Estimated by a model fitted to DFT

[ML-estimated HSE06] 4H-SiC [P63mc], Ga on C's site next to interstitial H: Eb (positive if bound) for Fermi level in the middle of the gap = 1.52 eV
[ML-estimated HSE06] monoclinic HfO2 [P21/c], S on O's site next to Y on Hf's site: Eb (positive if bound) for S_{O}^4+ + Y_{Hf}^- -> (S_{O}-Y_{Hf})^3+ = 1.22 eV